Q: What does ML-r²SCAN give for a neutral Ta vacancy in Ba2LaTaO6 (C2/m) (Ta-rich)?
A: The formation enthalpy is 16.38 eV.

Task: estimate the ML-r2SCAN+rVV10 with HSE06 band edges result for Fm-3m Ir(110) on R-3 ZnGeO3(0001) (remark: this method failed a lab check).
Answer: n-type barrier height 0.99 eV

Q: What does ML-r²SCAN give for a-SiO₂/(Tb,Nb)Ox/a-HfO₂ (Tb:Nb = 75:25 in the interlayer) (remark: a learned potential made the glass; this method failed a lab check; the HfO2 is largely crystalline)?
A: The ΔVT is -0.285 V.

Q: What does ML-r2SCAN+rVV10 give for Ga4GeSb4Te12 (Pbam) (temperature: 300)?
A: The isotopically pure average lattice thermal conductivity at 300 K (r2SCAN, BTE) is 0.82 W/m·K.

Q: What does ML-r2SCAN+rVV10 with HSE06 band edges give for an AlN(101̄0)/MgCO₃(101̄4) stack?
A: The valence band offset (AlN relative to MgCO₃) is 2.21 eV.

Task: estimate the ML-r²SCAN result for Rb2YLuF8 (I4mm).
Answer: G 23.5 GPa

Q: What does ML-r2SCAN+rVV10 give for glassy (GeO₂)₀.₈(SnO₂)₀.₂ (remark: a learned potential made the glass)?
A: The elastic modulus (E) is 54 GPa.

Q: What does ML-r2SCAN+rVV10 with HSE06 band edges give for R-3m YOF(0001) on F-43m GaAs(100)?
A: The valence band offset (YOF relative to GaAs) is -3.64 eV.

Q: What does ML-r²SCAN give for Zr2Sn2SbTe (P4/nmm)?
A: The predicted band gap is 0.00 eV.

Q: What does ML-r²SCAN give for Li₂Cu₆C₃Se (Cmm2)?
A: The predicted band gap is 0.00 eV.

Task: estimate the ML-r2SCAN+rVV10 with HSE06 band edges result for N on S's site in AgAuTeS3 (P21/m) (remark: further charges may be stable).
Answer: (0/-) defect level above the top of the valence band 0.13 eV

Task: estimate the ML-r2SCAN+rVV10 result for Ra(BF₄)₂ (C2/m) (remark: without LO-TO splitting).
Answer: highest phonon wavenumber at q = 0 (without LO–TO splitting) 1143 cm⁻¹

Task: estimate the ML-r²SCAN result for AcSb5O12 (R-3m).
Answer: effective mass of holes 2.57 m_e

Task: estimate the ML-r2SCAN+rVV10 with HSE06 band edges result for chromium on the tin site (Cr_Sn) in barium silver tin selenide (BaAg₂SnSe₄) (I222) (remark: further charges may be stable).
Answer: (0/-) defect level above the top of the valence band 0.25 eV

Task: estimate the ML model of a dielectric-dependent hybrid + spin-orbit coupling result for NaTaO₃/SrHf₀.₅Sn₀.₅O₃, strained to SrHf₀.₂₅Ti₀.₇₅O₃ (001) (remark: this method failed a lab check).
Answer: conduction band offset (SrHf₀.₅Sn₀.₅O₃ relative to NaTaO₃) 2.34 eV

Task: estimate the ML-r2SCAN+rVV10 result for FeC₄N₂H₄Cl₃ (C2/c).
Answer: effective mass of holes 6.7 m_e